Properties predicted by machine learning for materials that may not exist (not first-principles results).

tantalum-lanthanum glass (71 at.% Ta and 29 at.% La) by ML-DFT-r2SCAN (remark: a learned potential made the glass) => mass per unit volume 11.89 g/cm^3
amorphous Bi57Ti35Zn8 oxide by ML-r²SCAN+rVV10 (remark: a learned potential made the glass) => mass per unit volume 7.21 g/cm^3
amorphous germanium-antimony-selenium (23 at.% Ge, 25 at.% Sb and 52 at.% Se) by ML-r²SCAN+rVV10 (remark: a learned potential made the glass) => mass per unit volume 5.01 g/cm^3
amorphous Hf20.3Al18.7O45.8N15.3 by ML-r²SCAN+rVV10 (remark: a learned potential made the glass) => mass per unit volume 7.15 g/cm^3
amorphous Ti23.6Te2.9Nb2.9Ta2.9O67.6 by ML-r²SCAN+rVV10 (remark: a learned potential made the glass) => mass per unit volume 4.62 g/cm^3
amorphous Hf25.2La13.6O42.3N19 by ML-r²SCAN+rVV10 (remark: a learned potential made the glass) => mass per unit volume 8.37 g/cm^3
a-SiTaON (31.5 at.% Si, 2 at.% Ta, 63.1 at.% O and 3.3 at.% N) by ML-r²SCAN+rVV10 (remark: a learned potential made the glass) => mass per unit volume 2.59 g/cm^3
amorphous Hf17.9Al9.1P6.7O66.3 by ML-r²SCAN+rVV10 (remark: a learned potential made the glass) => mass per unit volume 6.35 g/cm^3
amorphous germanium-arsenic-antimony-selenium (5 at.% Ge, 30 at.% As, 21 at.% Sb and 44 at.% Se) by ML-r²SCAN+rVV10 (remark: a learned potential made the glass) => mass per unit volume 4.90 g/cm^3
amorphous iron-silicon-boron (47 at.% Fe, 37 at.% Si and 16 at.% B) by ML-DFT-r2SCAN (remark: a learned potential made the glass) => mass per unit volume 5.91 g/cm^3
amorphous Si31.2Mg6.4O49.3N13.1 by ML-r²SCAN+rVV10 (remark: a learned potential made the glass) => mass per unit volume 2.58 g/cm^3
amorphous Zn32.2Zr9.3Si2.6O55.9 by ML-r²SCAN+rVV10 (remark: a learned potential made the glass) => mass per unit volume 5.32 g/cm^3